## CoMoTi2 (space group P4/mmm)
ML-r²SCAN results
elastic constant (C11): 272 GPa

## CoCu2Y (space group I-42m)
ML-r²SCAN results
widest phonon gap: 5 cm-1

## Cu2Pd2Sr3V4 (space group Immm)
ML-r²SCAN results
interband ε2 (3 eV): 10.9

## Ni6Pd4Pt2Sm2W (space group C2/m)
ML-r²SCAN results
interband ε2 (0.75 eV): 60